## AuSc$_{3}$O$_{6}$ [P-1]
ML-DFT-r2SCAN results
remark: without LO-TO splitting
highest Γ-point phonon frequency: 691 1/cm

## Ba$_{5}$O$_{3}$Se$_{2}$ [Immm]
ML-r2SCAN+rVV10 results
ΔE$_{f}$: -2.61 eV per atom